At the ML-r²SCAN+rVV10 level, amorphous Si44Cu37B19 oxide (remark: a learned potential made the glass) shows a ΔE_f of -2.40 eV per atom.
At the ML-r²SCAN+rVV10 level, In5Os(BO3)6 (P-1) shows a heat of formation of -2.16 eV per atom.
At the ML-r2SCAN meta-GGA level, Cs2Y2BeCdIn2Te8 (Pmm2) shows a κ_L (avg., isotopically pure, 300 K, r2SCAN-BTE) of 0.72 W m⁻¹ K⁻¹.
According to ML-r2SCAN meta-GGA, Pt4SnSi3 (P2_1) has a B_0 of 164 GPa.
At the ML-r²SCAN+U level, BaMn2(PO4)2 (C2/c) shows an estimated electronic band gap of 3.99 eV.
According to ML-HSE06+SOC, the Ge/InxAl1−xAs (x = 0.125) heterojunction, strained to GaAs (110) (remark: this method failed a lab check) has a valence band offset ΔE_v (positive if lower in In0.125Al0.875As) of 1.07 eV.
At the ML-r2SCAN meta-GGA level, alpha-CaZn2(PO4)2 shows a hole effective mass m_p* of 6.5 m0.
According to ML-r2SCAN meta-GGA, a neutral Sn vacancy in NiSnO3 (R3c) (Sn-rich) has a formation enthalpy of 9.56 eV.
At the ML-r²SCAN with HSE06 band edges level, interstitial Y in YCuN2 (P63/mmc) (in the growth that favours it most) (remark: further charges may be stable) shows a formation energy for E_F in the middle of the band gap of 5.22 eV.
According to ML-r²SCAN+rVV10 with HSE06 band edges, tetragonal YPO4 (100) with an α-Ti3SiC2 (0001) overlayer (remark: this method failed a lab check) has an n-SBH of 2.45 eV.
According to ML-r²SCAN with HSE06 band edges, N on O's site in ZnZrNb2O8 (P2) (remark: further charges may be stable) has a (0/1+) CTL above the VBM of 1.86 eV.
At the ML-HSE06+SOC level, the ZnS1−xTex (x = 0.5625)/InxAl1−xP (x = 0.25) heterojunction, strained to AlAs (001) (remark: this method failed a lab check) shows a conduction band offset ΔE_c (positive if lower in ZnS0.4375Te0.5625) of -0.41 eV.
At the ML-r²SCAN+rVV10 with HSE06 band edges level, Cmcm V2B3(010) on Pnma SrCaGe(100) (remark: this method failed a lab check) shows an n-SBH of 0.10 eV.
At the ML-r2SCAN meta-GGA level, a neutral missing Zr atom in ZrRu2Ge2 (I4/mmm) (under zirconium-rich conditions) shows a formation enthalpy of 3.21 eV.
According to ML-r²SCAN with HSE06 band edges, the interface between V5Si3 and Ga2AsSb (001) (remark: this method failed a lab check) has an n-SBH of 0.15 eV.
At the ML-r2SCAN meta-GGA level, Ho3CuGeS7 (P6_3) (remark: 4f levels left out) shows an estimated electronic band gap of 2.05 eV.
At the ML-r²SCAN+rVV10 level, a-H45Hf44Mn11 (1.553 g/cc) (remark: a learned potential made the glass) shows a ΔE_f of -0.38 eV per atom.
According to ML-r²SCAN with HSE06's shift, a-Al0.55Si0.45O1.725 (remark: a learned potential made the glass; this method failed a lab check) has an estimated Tauc gap of 6.19 eV.
According to ML-r²SCAN+rVV10, HfSe2 monolayer contacted by TiSe2 has a rigid work of separation of 0.25 J m⁻².
According to ML-r²SCAN, quasi-harmonic to first order, Y3CoN (Pm-3m) has a mean linear thermal expansion coefficient at room temperature from r2SCAN of 9.0 ppm/°C.
At the ML-r2SCAN meta-GGA level, a-Al0.56Ta0.31Si0.13O1.875 (remark: a learned potential made the glass) shows an estimated band gap including tail states of 3.85 eV.
According to ML-r2SCAN meta-GGA, Zr3Re5Co (I-42m) has a shear modulus G of 69 GPa.
According to ML-r2SCAN meta-GGA, NbRuB4 (Cmmm) has an estimated electronic band gap of 0.00 eV.
At the ML-r²SCAN with HSE06 band edges level, a Cl dopant on an O site in Mg4ZnO5 (C2/m) (remark: further charges may be stable) shows a (1-/0) CTL above the VBM of 5.37 eV.